ML-r2SCAN predicts that triclinic Na9Pr6Y2AlO18 (P-1) has a mean κ_lat at 300 K with no phonon–isotope scattering (r2SCAN phonon BTE) of 2.04 W/m·K. ML-r2SCAN+rVV10 gives orthorhombic Hg3MgTe4 (Pmn2_1) (remark: without LO-TO splitting) a highest-frequency Γ mode without LO–TO splitting of 248 1/cm. ML-r2SCAN gives the (010) orthorhombic VIr surface (Cmmm) an OH adsorption energy (r2SCAN) of -1.45 eV. ML-HSE06 gives a Bi_Mo center in trigonal Mo2OS3 (P3m1) (remark: further charges may be stable) a (+1/0) level relative to the valence band maximum of 0.13 eV. ML-r2SCAN gives rhombohedral Cs5AuSn4 (R-3) a static ε_r of 12.1. ML-r2SCAN gives Mn in Co at 750 K a ΔG_seg at grain boundaries of -0.25 eV. ML-r2SCAN+rVV10 gives the palladium(100)–1L gallium telluride interface a W_ad (unrelaxed) of 1.57 J/m². ML-r2SCAN predicts that amorphous hafnium silicate with a MoIr metal gate (remark: a learned potential made the glass; this method failed a lab check) has an effective workfunction Φ_eff of 4.49 eV. ML-HSEsol predicts that tetragonal Hg8Cd23SnSe32 (P-42m) has an estimated E_gap of 0.47 eV. an ML model of a dielectric-dependent hybrid with spin–orbit coupling predicts that β-Al1.5In0.5O3/β-Al0.5Ga1.5O3 on β-AlGaO3(001) (remark: this method failed a lab check) has a hole barrier from β-Al1.5In0.5O3 into β-Al0.5Ga1.5O3 of -0.17 eV. ML-HSE06 predicts that amorphous GeSbS (atomic ratio Ge:Sb:S = 20:19:61) (remark: a learned potential made the glass) has an estimated E_g (without band tails) of 2.65 eV. ML-HSE06 gives trigonal bismuth orthoniobate (P3_2) an electronic part of the relative permittivity (ε_el) of 4.93. ML-r2SCAN predicts that ZrVSi on BP(001) has an interface energy of 0.85 J/m². ML-HSE06 gives monoclinic Sr2MgZnCdO7 (P2_1/c) an estimated E_gap of 3.24 eV. ML-r2SCAN+rVV10 gives the nickel(100)–1L zirconium disulfide interface a W_ad (unrelaxed) of 2.08 J/m². ML-r2SCAN+rVV10 with HSE06 band edges predicts that a Zn_Si center in tetragonal Li2ZnSiTe4 (I-4) (remark: further charges may be stable) has a (0/-1) level relative to the valence band maximum of 0.61 eV.